According to ML-r2SCAN meta-GGA, GeN2Sr (I-42d, No. 122) has a CBM effective mass of 0.3 m_e.
At the ML-r²SCAN+U level, cobalt dititanate (CoTi2O5) (Cmcm, No. 63) shows a CBM effective mass of 3 m_e.
According to ML-r²SCAN+rVV10, NaSmTe2 (R-3m) has a CBM effective mass of 0.4 m_e.
At the ML-r²SCAN+rVV10 level, Co8H10La2O3 (Cc, No. 9) shows a CBM effective mass of 3 m_e.
At the ML-r²SCAN+rVV10 level, C16H24P2NiO14S2 (P-1, No. 2) shows a CBM effective mass of 9 m_e.
According to ML-r²SCAN+U, F2O7Te2V2 (P-4m2, No. 115) has a CBM effective mass of 4 m_e.
At the ML-HSE06 with spin-orbit coupling where it matters, over all directions level, AgNbO6TiY (P-1, No. 2) shows a CBM effective mass of 1.4 m_e.
According to ML-r2SCAN meta-GGA, AsIrTe (P21/c, No. 14) has a CBM effective mass of 0.6 m_e.